Task: estimate the ML-r2SCAN with HSE06's shift result for amorphous Ge9Te91 (remark: a learned potential made the glass; this method failed a lab check).
Answer: predicted Eg (Tauc) 0.51 eV

Q: What does ML-r2SCAN+rVV10 with HSE06 band edges give for the point defect Zr_Si in Ag₂CdSiTe₄ in I-42m, #121 (remark: further charges may be stable)?
A: The (0/-) charge transition level above the VBM is 1.17 eV.

Q: What does ML-r2SCAN with HSE06 band edges give for the point defect Zr_Bi in BiTh₂TaO₈ in I-42m, #121 (remark: further charges may be stable)?
A: The (+/0) charge transition level above the VBM is 3.74 eV.

Q: What does ML-r2SCAN give for ScFe₂GaC(011) in Cmcm, #63?
A: The workfunction is 3.78 eV.

Q: What does ML-G0W0 with spin-orbit coupling give for Li2Si2PtSeS6 in P-1?
A: The predicted energy band gap is 2.86 eV.

Q: What does ML-r2SCAN give for AgBiS₂ in P3m1, #156?
A: The shear elastic modulus is 13.9 GPa.

Q: What does ML-r2SCAN+rVV10 give for Ti₃Au in Pm-3n, #223?
A: The K0 is 150 GPa.

Task: estimate the ML-r2SCAN+rVV10 with HSE06 band edges result for monoclinic V₂O₅(001) contacted by TaN(10-10) (P-62m) (remark: this method failed a lab check).
Answer: electron Schottky barrier 0.23 eV

Task: estimate the ML-r2SCAN+rVV10 result for glassy BCaSiOx (B:Ca:Si = 50:33:17) (remark: a learned potential made the glass).
Answer: density (d) 2.55 g cm⁻³

Q: What does ML-r2SCAN+rVV10 with HSE06 band edges give for Os(0001)/TiO₂(100) (rutile type)?
A: The electron Schottky barrier is 0.60 eV.

Q: What does ML-r2SCAN with HSE06's shift give for glassy Hf–Te–Se (37 at.% Hf, 49 at.% Te and 14 at.% Se) (remark: a learned potential made the glass; this method failed a lab check)?
A: The predicted Eg (Tauc) is 1.69 eV.

Task: estimate the ML-r2SCAN result for elpasolite KRb₂InF₆(110).
Answer: specific surface energy 0.36 J/m²

Task: estimate the ML-r2SCAN+rVV10 result for glassy Mg-Si-O-N (cation ratio Mg:Si = 56:44, N/(N+O) = 0.55) (remark: a learned potential made the glass).
Answer: E 155 GPa

Task: estimate the ML-r2SCAN+rVV10 with HSE06 band edges result for P-4m2 AlGaAs2(100) [zincblende (110)] on P21/c Ca3WO6(10-1).
Answer: Ev(AlGaAs₂) - Ev(Ca₃WO₆) 3.45 eV

Q: What does ML-r2SCAN+rVV10 give for BaMn₂Sb₂(012) in Pmm2, #25?
A: The E_vac − E_VBM is 3.94 eV.

Task: estimate the ML-r2SCAN+rVV10 result for tetragonal Ba₄As₂O(101) covered by cubic ZnSe(110) (remark: this method failed a lab check).
Answer: ideal work of separation (W_sep) 0.75 J/m²

Q: What does ML-r2SCAN with HSE06 band edges give for the Ti₂Pd₃/InP(110) interface (remark: this method failed a lab check)?
A: The electron Schottky barrier is 0.31 eV.

Task: estimate the ML-r2SCAN result for Yb3AlAs4O12 in Cmc21 (at 300 K).
Answer: lattice thermal conductivity without isotope scattering 2.14 W m⁻¹ K⁻¹

Task: estimate the ML-r2SCAN+rVV10 with HSE06 band edges result for the single-layer WSSe (Se side down)/Td-WTe₂ interface (remark: this method failed a lab check).
Answer: electron Schottky barrier 1.26 eV

Q: What does ML-r2SCAN give for Sr₄InO₄F₃ in Fdd2, #43 (remark: without LO-TO splitting)?
A: The highest phonon wavenumber at q = 0 (without LO–TO splitting) is 541 1/cm.

Task: estimate the ML-r2SCAN result for the largely disordered Ba₃Pt/ZrO₂ interface (remark: a learned potential made the glass; this method failed a lab check).
Answer: effective metal work function 3.48 eV

Q: What does ML-r2SCAN give for CoNi₄Be₈ in P2/m, #10?
A: The shear elastic modulus is 116 GPa.

Q: What does ML-r2SCAN with HSE06's shift give for glassy ZrHfAlSiOx (Zr:Hf:Al:Si = 35:29:22:14) (remark: a learned potential made the glass; this method failed a lab check)?
A: The predicted Eg (Tauc) is 5.42 eV.

Task: estimate the ML-r2SCAN+rVV10 with HSE06 band edges result for the single-layer Bi₂Se₃/Y(10-10) interface (remark: this method failed a lab check).
Answer: electron Schottky barrier -0.50 eV

Task: estimate the ML model of the study of a defect (r2SCAN+rVV10, against HSE06's band edges) result for the point defect Cuᵢ in ordered In₀.₈₇₅Ga₀.₁₂₅P in F-43m, #216 (remark: further charges may be stable).
Answer: ΔEf of the defect at midgap under optimal growth conditions for its formation 1.08 eV

Task: estimate the ML-r2SCAN result for MoTc(21-32) in P6₃/mcm, #193.
Answer: specific surface energy 3.02 J/m²

Q: What does ML-r2SCAN give for YAg₃Zn in P2₁/m, #11?
A: The predicted energy band gap is 0.00 eV.

Task: estimate the ML-r2SCAN result for Al with Zr in solid solution (500 K).
Answer: grain boundary segregation free energy -0.45 eV

Task: estimate the ML model of a learned potential result for glassy MgSrSiOx (Mg:Sr:Si = 47:32:21).
Answer: mass per unit volume 3.49 g cm⁻³

Task: estimate the ML-HSE06 on a learned potential's paths result for Ca migration by the interstitial mechanism in CaSnSi3O9 in P-6c2 (charge: 2, path: the easiest).
Answer: migration barrier Em 2.09 eV

Q: What does ML-HSE06 give for the point defect Vac_B in Ba₂B₂O₅ in P2₁/c, #14 (remark: further charges may be stable)?
A: The (+/0) charge transition level above the VBM is 1.44 eV.

Q: What does ML-r2SCAN give for melt-quenched amorphous Co–Fe–Zr–Si (50 at.% Co, 26 at.% Fe, 11 at.% Zr and 13 at.% Si) (remark: a learned potential made the glass; the modulus is about 15% above a fully relaxed glass's)?
A: The E is 152 GPa.